# ML estimates (not first-principles results)

We ran ML-r2SCAN+rVV10 on C8H16Br2I2Se (C2/c, monoclinic) and found that its average electron effective mass is 2.00 m_e.